Values estimated by a neural network for real and hypothetical materials

InP/InAs0.625P0.375 on InAs(001) was studied in ML-HSE06 + SOC (remark: this method failed a lab check), where its conduction band offset Ec(InAs₀.₆₂₅P₀.₃₇₅) − Ec(InP) equals -0.28 eV.

the In₀.₁₈₇₅Al₀.₈₁₂₅As₀.₈₇₅Sb₀.₁₂₅/GaAs₁₋ₓPₓ (x = 0.75) heterojunction on a (001) AlP₀.₀₆₂₅Sb₀.₉₃₇₅ substrate was studied in ML-HSE06 + SOC (remark: this method failed a lab check), where its conduction band offset Ec(GaAs₀.₂₅P₀.₇₅) − Ec(In₀.₁₈₇₅Al₀.₈₁₂₅As₀.₈₇₅Sb₀.₁₂₅) equals -0.53 eV.

Zn0.6875Cd0.3125Se/Zn0.5625Cd0.1875Mg0.25S0.3125Se0.6875 on GaAs(110) was studied in ML-HSE06 + SOC (remark: this method failed a lab check), where its conduction band offset Ec(Zn₀.₅₆₂₅Cd₀.₁₈₇₅Mg₀.₂₅S₀.₃₁₂₅Se₀.₆₈₇₅) − Ec(Zn₀.₆₈₇₅Cd₀.₃₁₂₅Se) equals 0.20 eV.

Within ML-HSE06 + SOC, the InAs₁₋ₓPₓ (x = 0.5625)/In₀.₁₂₅Al₀.₈₇₅As₀.₁₂₅Sb₀.₈₇₅ heterojunction on a (001) InP substrate (remark: this method failed a lab check) is found to have a conduction band offset Ec(In₀.₁₂₅Al₀.₈₇₅As₀.₁₂₅Sb₀.₈₇₅) − Ec(InAs₀.₄₃₇₅P₀.₅₆₂₅) of 0.79 eV.

Within ML-HSE06 + SOC, the InAs/Hg₀.₅₆₂₅Zn₀.₂₅Mg₀.₁₈₇₅S heterojunction on a (001) In₀.₃₁₂₅Al₀.₆₈₇₅As₀.₈₇₅Sb₀.₁₂₅ substrate (remark: this method failed a lab check) is found to have a conduction band offset Ec(Hg₀.₅₆₂₅Zn₀.₂₅Mg₀.₁₈₇₅S) − Ec(InAs) of 0.00 eV.

Within ML-HSE06 + SOC, Al0.5Ga0.5As/ZnSe0.9375Te0.0625 on In0.1875Ga0.8125As(001) (remark: this method failed a lab check) is found to have a conduction band offset Ec(ZnSe₀.₉₃₇₅Te₀.₀₆₂₅) − Ec(Al₀.₅Ga₀.₅As) of -0.33 eV.

Within ML-HSE06 + SOC, the InₓAl₁₋ₓAs (x = 0.0625)/ZnSe heterojunction on a (001) Al₀.₃₇₅In₀.₆₂₅P substrate (remark: this method failed a lab check) is found to have a conduction band offset Ec(ZnSe) − Ec(In₀.₀₆₂₅Al₀.₉₃₇₅As) of -0.19 eV.

Within ML-HSE06 + SOC, GaAs0.6875P0.3125/Zn0.1875Cd0.8125Se0.75Te0.25 on In0.625Al0.375As(001) (remark: this method failed a lab check) is found to have a conduction band offset Ec(Zn₀.₁₈₇₅Cd₀.₈₁₂₅Se₀.₇₅Te₀.₂₅) − Ec(GaAs₀.₆₈₇₅P₀.₃₁₂₅) of -0.17 eV.

Within ML-HSE06 + SOC, Al0.9375Ga0.0625Sb/InAs on GaSb(110) (remark: this method failed a lab check) is found to have a conduction band offset Ec(InAs) − Ec(Al₀.₉₃₇₅Ga₀.₀₆₂₅Sb) of -1.42 eV.

Within ML-HSE06 + SOC, the In₀.₃₁₂₅Al₀.₆₈₇₅As₀.₇₅Sb₀.₂₅/InₓAl₁₋ₓAs (x = 0.625) heterojunction on a (001) InP substrate (remark: this method failed a lab check) is found to have a conduction band offset Ec(In₀.₆₂₅Al₀.₃₇₅As) − Ec(In₀.₃₁₂₅Al₀.₆₈₇₅As₀.₇₅Sb₀.₂₅) of -0.49 eV.

the InAs₁₋ₓSbₓ (x = 0.1875)/Cd₀.₇₅Mg₀.₂₅S₀.₅Se₀.₅ heterojunction on a (001) InAs substrate was studied in ML-HSE06 + SOC (remark: this method failed a lab check), where its conduction band offset Ec(Cd₀.₇₅Mg₀.₂₅S₀.₅Se₀.₅) − Ec(InAs₀.₈₁₂₅Sb₀.₁₈₇₅) equals 0.53 eV.

the CdₓMg₁₋ₓTe (x = 0.9375)/InₓAl₁₋ₓAs (x = 0.5625) heterojunction on a (001) Zn₀.₃₇₅Cd₀.₆₂₅Se substrate was studied in ML-HSE06 + SOC (remark: this method failed a lab check), where its conduction band offset Ec(In₀.₅₆₂₅Al₀.₄₃₇₅As) − Ec(Cd₀.₉₃₇₅Mg₀.₀₆₂₅Te) equals -0.32 eV.

the GaAs₁₋ₓSbₓ (x = 0.3125)/InₓAl₁₋ₓSb (x = 0.25) heterojunction on a (001) In₀.₀₆₂₅Al₀.₉₃₇₅As substrate was studied in ML-HSE06 + SOC (remark: this method failed a lab check), where its conduction band offset Ec(In₀.₂₅Al₀.₇₅Sb) − Ec(GaAs₀.₆₈₇₅Sb₀.₃₁₂₅) equals 0.03 eV.

the In₀.₃₇₅Ga₀.₆₂₅As₀.₂₅Sb₀.₇₅/Cd₀.₈₇₅Mg₀.₁₂₅S₀.₂₅Se₀.₇₅ heterojunction on a (110) ZnTe substrate was studied in ML-HSE06 + SOC (remark: this method failed a lab check), where its conduction band offset Ec(Cd₀.₈₇₅Mg₀.₁₂₅S₀.₂₅Se₀.₇₅) − Ec(In₀.₃₇₅Ga₀.₆₂₅As₀.₂₅Sb₀.₇₅) equals -0.26 eV.

the InₓGa₁₋ₓAs (x = 0.8125)/AlₓGa₁₋ₓSb (x = 0.75) heterojunction on a (110) AlP₀.₃₇₅Sb₀.₆₂₅ substrate was studied in ML-HSE06 + SOC (remark: this method failed a lab check), where its conduction band offset Ec(Al₀.₇₅Ga₀.₂₅Sb) − Ec(In₀.₈₁₂₅Ga₀.₁₈₇₅As) equals 0.90 eV.

Within ML-HSE06 + SOC, In0.625Ga0.375Sb/Al0.625Ga0.375As on ZnSe(001) (remark: this method failed a lab check) is found to have a conduction band offset Ec(Al₀.₆₂₅Ga₀.₃₇₅As) − Ec(In₀.₆₂₅Ga₀.₃₇₅Sb) of 0.52 eV.

the InₓAl₁₋ₓN (x = 0.25)/In₀.₃₇₅Al₀.₅₆₂₅Ga₀.₀₆₂₅N heterojunction on a (0001) GaN substrate was studied in ML-HSE06 + SOC (remark: this method failed a lab check), where its conduction band offset Ec(In₀.₃₇₅Al₀.₅₆₂₅Ga₀.₀₆₂₅N) − Ec(In₀.₂₅Al₀.₇₅N) equals -0.53 eV.

Within ML-HSE06 + SOC, Al0.4375Ga0.5625P0.6875Sb0.3125/Al0.25Ga0.75As on AlAs0.625P0.375(001) (remark: this method failed a lab check) is found to have a conduction band offset Ec(Al₀.₂₅Ga₀.₇₅As) − Ec(Al₀.₄₃₇₅Ga₀.₅₆₂₅P₀.₆₈₇₅Sb₀.₃₁₂₅) of 0.11 eV.

Within ML-HSE06 + SOC, the GaAs₁₋ₓSbₓ (x = 0.9375)/Zn₀.₉₃₇₅Cd₀.₀₆₂₅S₀.₁₂₅Se₀.₈₇₅ heterojunction on a (001) GaAs substrate (remark: this method failed a lab check) is found to have a conduction band offset Ec(Zn₀.₉₃₇₅Cd₀.₀₆₂₅S₀.₁₂₅Se₀.₈₇₅) − Ec(GaAs₀.₀₆₂₅Sb₀.₉₃₇₅) of -0.09 eV.

Within ML-HSE06 + SOC, MgS0.375Se0.3125Te0.3125/MgSe0.9375Te0.0625 on ZnTe(001) (remark: this method failed a lab check) is found to have a conduction band offset Ec(MgSe₀.₉₃₇₅Te₀.₀₆₂₅) − Ec(MgS₀.₃₇₅Se₀.₃₁₂₅Te₀.₃₁₂₅) of -0.12 eV.

In0.625Ga0.375P0.625Sb0.375/Al0.625Ga0.375Sb on AlAs0.5625Sb0.4375(110) was studied in ML-HSE06 + SOC (remark: this method failed a lab check), where its conduction band offset Ec(Al₀.₆₂₅Ga₀.₃₇₅Sb) − Ec(In₀.₆₂₅Ga₀.₃₇₅P₀.₆₂₅Sb₀.₃₇₅) equals 0.34 eV.

Within ML-HSE06 + SOC, GaAs0.75P0.25/AlAs0.125Sb0.875 on In0.125Al0.875Sb(001) (remark: this method failed a lab check) is found to have a conduction band offset Ec(AlAs₀.₁₂₅Sb₀.₈₇₅) − Ec(GaAs₀.₇₅P₀.₂₅) of 1.17 eV.

the In₀.₈₁₂₅Ga₀.₁₈₇₅As₀.₈₁₂₅Sb₀.₁₈₇₅/AlAs heterojunction on a (001) GaAs substrate was studied in ML-HSE06 + SOC (remark: this method failed a lab check), where its conduction band offset Ec(AlAs) − Ec(In₀.₈₁₂₅Ga₀.₁₈₇₅As₀.₈₁₂₅Sb₀.₁₈₇₅) equals 0.64 eV.

the ZnTe/Al₀.₃₇₅Ga₀.₆₂₅As₀.₁₈₇₅Sb₀.₈₁₂₅ heterojunction on a (110) InP substrate was studied in ML-HSE06 + SOC (remark: this method failed a lab check), where its conduction band offset Ec(Al₀.₃₇₅Ga₀.₆₂₅As₀.₁₈₇₅Sb₀.₈₁₂₅) − Ec(ZnTe) equals -0.47 eV.